Estimated by a model fitted to DFT

At the ML-r²SCAN+rVV10 level, Si (100) (Fd-3m) on CdGeAs2 (100) (I-42d) shows a work of separation (WoS) of 1.57 J/m².